Surrogate-model predictions

ML-HSE06 gives H migration by the interstitial mechanism in BAs (F-43m) (zinc-blende, charge -1) a migration energy of 0.98 eV.
ML-predicted r2SCAN predicts that vacancy-assisted W on C sites (with V_C) [-1] in SiC (3C) has a migration barrier of 4.41 eV.